Surrogate-model predictions

Crystal & Theory & Remark & Interfacial work of separation [J m⁻²] \\
\hline
RuAl(110) deposited on Sc$_2$O$_3$(110) & ML-r2SCAN+rVV10 & this method failed a lab check: a work of adhesion's change between two substrates & 1.36 \\
cubic TiIr$_3$(111) on top of rhombohedral HgIn(10$\bar{1}$4) & ML-r2SCAN+rVV10 & - & 2.58 \\
fcc Ag(111) on top of rhombohedral Ni$_3$S$_2$(10$\bar{1}$1) & ML-r2SCAN+rVV10 & - & 1.4 \\
tetragonal Hf$_3$Si$_2$(100) on top of rhombohedral RbHoO$_2$(0001) & ML-r2SCAN+rVV10 & this method failed a lab check: work of separation & 0.36 \\
cubic TiW(100) [bcc (100)] on top of orthorhombic Pb$_3$O$_4$(100) & ML-r2SCAN+rVV10 & this method failed a lab check: work of separation & 3.77 \\
hexagonal Tc(10$\bar{1}$1) on top of rhombohedral AgScO$_2$(01$\bar{1}$2) & ML-r2SCAN+rVV10 & this method failed a lab check: work of separation & 2.24 \\
fcc Au(111) on top of orthorhombic Bi$_2$O$_2$S(110) & ML-r2SCAN+rVV10 & this method failed a lab check: work of separation & 0.66 \\
F-43m GaAs(110) on R-3m KErTe2(10-14) & ML-r2SCAN+rVV10 & - & 0.37 \\
cubic ScPt(110) on top of cubic PtSn$_2$(111) & ML-r2SCAN+rVV10 & - & 1.73 \\
Pm-3n Cr3Si(100) on Fm-3m TaN(100) & ML-r2SCAN+rVV10 & - & 4.35 \\
hexagonal Pm(0001) on top of tetragonal TiAl(101) & ML-r2SCAN+rVV10 & - & 2.66 \\
Pnma PtSi(100) on P63/mmc Ti2AlN(0001) & ML-r2SCAN+rVV10 & - & 4.44 \\
hexagonal LaCu$_2$(10$\bar{1}$0) on top of rhombohedral RbSmO$_2$(10$\bar{1}$4) & ML-r2SCAN+rVV10 & this method failed a lab check: work of separation & 0.99 \\
L12 ScRh$_3$(110) on top of cubic LaN(100) & ML-r2SCAN+rVV10 & this method failed a lab check: work of separation & 3.06 \\
Os(0001) on YAlO3(010) (orthorhombic perovskite structure) & ML-r2SCAN+rVV10 & this method failed a lab check: a work of adhesion's change between two substrates & 2.16 \\
fcc Pd(100) on top of orthorhombic RbO(011) & ML-r2SCAN+rVV10 & this method failed a lab check: work of separation & 0.59 \\